Pd host with Sr solute at T = 550 K by ML-r2SCAN meta-GGA => free energy of segregation to grain boundaries -1.09 eV
Ti host with N solute at T = 900 K by ML-r2SCAN meta-GGA => free energy of segregation to grain boundaries -0.04 eV
Ti host with Au solute at T = 800 K by ML-r2SCAN meta-GGA => free energy of segregation to grain boundaries -0.33 eV
Cu host with Mn solute at T = 800 K by ML-r2SCAN meta-GGA => free energy of segregation to grain boundaries -0.23 eV
Ti in Mo at 400 K by ML-r2SCAN meta-GGA => free energy of segregation to grain boundaries -0.15 eV
Se in Ag at 400 K by ML-r2SCAN meta-GGA => free energy of segregation to grain boundaries -0.36 eV
Al host with Li solute at T = 550 K by ML-r2SCAN meta-GGA => free energy of segregation to grain boundaries -0.22 eV
Na in Ti at 400 K by ML-r2SCAN meta-GGA => free energy of segregation to grain boundaries -0.30 eV